- ZnAu2GaO6 in C2/c, #15: ML-r²SCAN+U electron effective mass 3.8 m_e
- K2WMo2O10 in P212121, #19: ML-r²SCAN electron effective mass 7.1 m_e
- Ba2CrVO6 in Ccc2, #37: ML-r²SCAN+U electron effective mass 3.9 m_e
- Pa3AsN4 in P4/mmm: ML-HSE06 with spin-orbit coupling where it matters, over all directions electron effective mass 1.03 m_e
- Fe2MoO6 in P-1: ML-r²SCAN+U electron effective mass 10.1 m_e
- TlLaIn4I8 in I-4, #82: ML-r²SCAN+rVV10 electron effective mass 2.24 m_e
- RbGdSnTe3 in Cmcm, #63: ML-r²SCAN+rVV10 electron effective mass 0.47 m_e
- KH8C5N7O6 in Pnnm, #58: ML-r²SCAN+rVV10 electron effective mass 7.7 m_e
- RbCdH2F8 in C2/m: ML-r²SCAN electron effective mass 11.5 m_e
- AgY2O6 in C2/m, #12: ML-r²SCAN electron effective mass 2.44 m_e
- LaGdAl2O6 in R32, #155: ML-r²SCAN electron effective mass 5.0 m_e
- CuTaVO6 in P42nm, #102: ML-r²SCAN electron effective mass 4.0 m_e
- Li2PbTeBr6 in R-3, #148: ML-r²SCAN+rVV10 electron effective mass 0.89 m_e
- RbBaTaS4 in Pnma, #62: ML-r²SCAN+rVV10 electron effective mass 1.49 m_e
- Hg3SbAu2Se5Cl3 in Pc, #7: ML-r²SCAN+rVV10 electron effective mass 0.44 m_e
- Ba(PO4)F in P21, #4: ML-r²SCAN electron effective mass 6.2 m_e
- Cs2Mg3Ag2Te4Se5 in Cm, #8: ML-r²SCAN+rVV10 electron effective mass 0.39 m_e
- Cs4Rb2HfZr2F18 in P-1, #2: ML-r²SCAN electron effective mass 7.5 m_e
- C5H6ClAs3O in Pnma, #62: ML-r²SCAN+rVV10 electron effective mass 1.95 m_e
- KHg(SH)2 in I4/m: ML-r²SCAN electron effective mass 0.40 m_e
- Na3HgNi2F9 in P-3m1, #164: ML-r²SCAN+U electron effective mass 0.65 m_e
- ZnInAsS in R3m, #160: ML-r²SCAN+rVV10 electron effective mass 0.101 m_e
- KNa2BiCl6 in R3, #146: ML-r²SCAN+rVV10 electron effective mass 2.68 m_e
- Ga7Re(BF4)8 in P1: ML-r²SCAN electron effective mass 15.0 m_e
- RbSmTe2 in R-3m, #166, carriers: electrons: ML-HSE06 with spin-orbit coupling where it matters, over all directions electron effective mass 0.47 m_e
- SrCaMnO4 in I4mm, #107: ML-r²SCAN+U electron effective mass 0.45 m_e
- KF in Pm-3m: ML-r²SCAN electron effective mass 0.54 m_e
- C18H14N4OS in P21, #4: ML-r²SCAN+rVV10 electron effective mass 7.3 m_e
- BiInS2 in R3m, #160: ML-r²SCAN+rVV10 electron effective mass 0.29 m_e
- Sb3AsSe6 in P21/m, #11: ML-r²SCAN+rVV10 electron effective mass 0.266 m_e
- Rb2YHg4BiF12 in Imma, #74: ML-r²SCAN electron effective mass 0.89 m_e
- Cr3Sb5O16 in C2/c, #15: ML-r²SCAN+U electron effective mass 1.54 m_e